Approximate values: calculated results with some random noise added.

Approximate DFT (r2SCAN) barrier to long-range migration in three dimensions for interstitial S (Sᵢ) diffusion in zinc-blende gallium monoarsenide (F4̄3m, cubic, charge state 0): 1.10 eV.
The entry for Al migration by the vacancy mechanism in GeO2 (P42/mnm, rutile, on Ge's site, paired with a vacancy of Ge, charge -5) (remark: The guest and the vacancy have formal charges of one sign, so they may repel, and be kept together only by the definition) records the approximate DFT (r2SCAN) migration energy (Em) parallel to [1 1̄ 0] as about 2.49 eV.
For interstitial He (Heᵢ) diffusion in corundum aluminum(III) oxide (R3̄c, rhombohedral, charge state 0), the barrier to long-range migration in three dimensions expected from approximate hybrid DFT (HSE06) is about 2.92 eV.
Based on approximate hybrid DFT (HSE06), the migration energy (Em) parallel to [0 0 1] for interstitial Li (Liᵢ) diffusion in zircon-type ZrSiO₄ (I4₁/amd, tetragonal, charge state +1) is estimated at about 0.5 eV.
Density functional theory with approximate DFT (r2SCAN) puts the barrier to long-range migration in three dimensions for interstitial Cu (Cuᵢ) diffusion in zinc-blende gallium monoarsenide (F4̄3m, cubic, charge state +1) at 0.21 eV.
The entry for migration of the Mg_Ga–V_Ga pair in wurtzite gallium mononitride (P6₃mc, hexagonal, charge state -4) (remark: The guest and the vacancy have formal charges of one sign, so they may repel, and be kept together only by the definition) records the approximate hybrid DFT (HSE06) ΔEm for migration in the (0 0 1) plane as about 2.13 eV.
With approximate hybrid DFT (HSE06), the barrier to long-range migration in three dimensions for Ca migration by the vacancy mechanism in MgO (Fm-3m, rock-salt, on Mg's site, paired with a vacancy of Mg, charge -2) is 2.10 eV.
This section concerns migration of the Te_As–V_As pair in ordered zinc-blende In₀.₅Ga₀.₅As (P4̄m2, tetragonal, charge state +2) (remark: The guest and the vacancy have formal charges of one sign, so they may repel, and be kept together only by the definition; In r2SCAN, at the highest saddle, a mostly filled level lies 0.22 eV above the host's conduction edge, so with that method's gap the defect may not hold this charge there), whose ΔEm for migration in the (0 0 1) plane in approximate hybrid DFT (HSE06) is about 2.58 eV.
The ΔEm for migration in the (1 0 0) plane that approximate DFT (r2SCAN) assigns to C migration by the interstitial mechanism in ZrO2 (P21/c, monoclinic, charge -2) is about 1.5 eV.
Turning to interstitial H (Hᵢ) diffusion in bixbyite diindium trioxide (Ia3̄, cubic, charge state +1), the approximate hybrid DFT (HSE06) barrier to long-range migration in three dimensions amounts to 0.92 eV.
Applied to interstitial Ar (Arᵢ) diffusion in anatase titanium(IV) oxide (I4₁/amd, tetragonal, charge state 0), approximate DFT (r2SCAN) gives the barrier to long-range migration in three dimensions as about 0.7 eV.
